# A fitted model's guesses (not calculations)

Task: estimate the ML-r2SCAN meta-GGA result for orthorhombic Ta2CaO6 [Pbcn].
Answer: mean linear thermal expansion at 300 K 6.6 ppm/K

Q: What does ML-r2SCAN meta-GGA give for hexagonal Ta9Zr3Si8 [P6_3/mmc]?
A: The mean linear thermal expansion at 300 K is 6.4 ppm/K.

Q: What does ML-r2SCAN meta-GGA give for tetragonal Ni10Co30Cr6Ge3B9 [P4mm]?
A: The mean linear thermal expansion at 300 K is 10.8 ppm/K.

Q: What does ML-r2SCAN, quasi-harmonic to first order give for tetragonal Mg2BPN4 [I-4]?
A: The mean linear thermal expansion at 300 K by r2SCAN is 4.0 10⁻⁶/K.

Q: What does ML-r2SCAN, quasi-harmonic to first order give for rhombohedral Os5Ru4Ti7Sb4 [R3m]?
A: The mean linear thermal expansion at 300 K by r2SCAN is 6.9 10⁻⁶/K.

Q: What does ML-r2SCAN, quasi-harmonic to first order give for cubic YLiSi [F-43m]?
A: The mean linear thermal expansion at 300 K by r2SCAN is 11.8 10⁻⁶/K.

Q: What does ML-r2SCAN, quasi-harmonic to first order give for ZrMn2CrFe5Ge2 [F-43m]?
A: The mean linear thermal expansion at 300 K by r2SCAN is 14.3 10⁻⁶/K.

Task: estimate the ML-r2SCAN meta-GGA result for trigonal InAgP4S6 [P3].
Answer: mean linear thermal expansion at 300 K 16.9 ppm/K

Q: What does ML-r2SCAN meta-GGA give for VPt3 [Pm-3m]?
A: The mean linear thermal expansion at 300 K is 9.3 ppm/K.

Q: What does ML-r2SCAN meta-GGA give for monoclinic Mn2Y2B2C [C2/m]?
A: The mean linear thermal expansion at 300 K is 7.7 ppm/K.

Q: What does ML-r2SCAN meta-GGA give for Ta6Nb10V15Ge9 [P3m1]?
A: The mean linear thermal expansion at 300 K is 6.8 ppm/K.

Task: estimate the ML-r2SCAN, quasi-harmonic to first order result for triclinic ZrTi2Sb10Os3Pd4 [P-1].
Answer: mean linear thermal expansion at 300 K by r2SCAN 9.1 10⁻⁶/K

Task: estimate the ML-r2SCAN meta-GGA result for tetragonal MnLa3N5 [I4/mcm].
Answer: mean linear thermal expansion at 300 K 11.2 ppm/K

Task: estimate the ML-r2SCAN, quasi-harmonic to first order result for orthorhombic Al2FeU [Cmcm].
Answer: mean linear thermal expansion at 300 K by r2SCAN 10.9 10⁻⁶/K

Task: estimate the ML-r2SCAN, quasi-harmonic to first order result for orthorhombic GaIn2N3 [Cmc2_1].
Answer: mean linear thermal expansion at 300 K by r2SCAN 4.1 10⁻⁶/K

Task: estimate the ML-r2SCAN meta-GGA result for tetragonal RuNiYSi2 [I-4m2].
Answer: mean linear thermal expansion at 300 K 8.1 ppm/K

Q: What does ML-r2SCAN, quasi-harmonic to first order give for hexagonal AlV2N [P6_3/mmc]?
A: The mean linear thermal expansion at 300 K by r2SCAN is 7.7 10⁻⁶/K.

Task: estimate the ML-r2SCAN meta-GGA result for tetragonal Sn2MgTm5 [I4/mcm].
Answer: mean linear thermal expansion at 300 K 12.2 ppm/K

Q: What does ML-r2SCAN, quasi-harmonic to first order give for orthorhombic Ti3Al2Ge6Pt [Cmcm]?
A: The mean linear thermal expansion at 300 K by r2SCAN is 11.9 10⁻⁶/K.

Q: What does ML-r2SCAN, quasi-harmonic to first order give for tetragonal CuNb [P4/nmm]?
A: The mean linear thermal expansion at 300 K by r2SCAN is 9.5 10⁻⁶/K.

Q: What does ML-r2SCAN, quasi-harmonic to first order give for tetragonal AlCSbO6 [P4_2nm]?
A: The mean linear thermal expansion at 300 K by r2SCAN is 4.5 10⁻⁶/K.

Task: estimate the ML-r2SCAN meta-GGA result for monoclinic Ge3AsTe6 [P2_1/m].
Answer: mean linear thermal expansion at 300 K 18.5 ppm/K

Task: estimate the ML-r2SCAN meta-GGA result for monoclinic Sn2Cu5Te7 [C2].
Answer: mean linear thermal expansion at 300 K 10.1 ppm/K

Task: estimate the ML-r2SCAN, quasi-harmonic to first order result for orthorhombic LaCoGe3Ir4 [Immm].
Answer: mean linear thermal expansion at 300 K by r2SCAN 8.3 10⁻⁶/K